# Properties predicted by machine learning for known or invented materials (not simulated directly)

Task: estimate the ML-r²SCAN+rVV10 result for Ba₃H₂As₄O₁₄ in R3.
Answer: bulk modulus B0 53 GPa

Q: What does ML-r²SCAN+U give for copper magnesium nickel oxide (CuMg₂₄Ni₇O₃₂) in P4/mmm?
A: The ΔHf is -2.58 eV atom⁻¹.